Machine-learning estimates for known or invented materials (not first-principles results)

## Ni1 Rh3 Ti8 [P4/mmm]
ML-DFT (r2SCAN) results
rms Fermi velocity: 3.71 ×10⁵ m/s

## Ca1 Pt7 Rh12 Si4 [Cmm2]
ML-DFT (r2SCAN) results
rms Fermi velocity: 2.57 ×10⁵ m/s

## Ag2 La4 Mg1 [C2/m]
ML-DFT (r2SCAN) results
rms Fermi velocity: 2.94 ×10⁵ m/s

## Ag1 Cu8 Fe1 [F-43c]
ML-DFT (r2SCAN) results
rms Fermi velocity: 4.77 ×10⁵ m/s

## Cu13 Er2 Ni17 [Cmc21]
ML-DFT (r2SCAN) results
rms Fermi velocity: 2.43 ×10⁵ m/s

## Au2ZrNi3 [Cmmm]
ML-DFT (r2SCAN) results
rms Fermi velocity: 3.96 ×10⁵ m/s

## Mn1 Ta5 [Cmmm]
ML-DFT (r2SCAN) results
rms Fermi velocity: 4.99 ×10⁵ m/s

## Mg12GaAg2Sb2 [C2/m]
ML-DFT (r2SCAN) results
rms Fermi velocity: 7.16 ×10⁵ m/s

## Au4 Ca3 La1 [R-3m]
ML-DFT (r2SCAN) results
rms Fermi velocity: 5.55 ×10⁵ m/s

## Sr3In3Sn8 [Immm]
ML-DFT (r2SCAN) results
rms Fermi velocity: 6.93 ×10⁵ m/s

## La5Bi4Br [I4]
ML-r2SCAN+rVV10 results
rms Fermi velocity: 5.08 ×10⁵ m/s

## In4PtPdAu2 [R-3m]
ML-DFT (r2SCAN) results
rms Fermi velocity: 11.4 ×10⁵ m/s